amorphous aluminum boron tungsten oxide (Al0.78B0.15W0.07O1.605) by ML-DFT-r2SCAN (remark: a learned potential made the glass) → ε(0) 7.9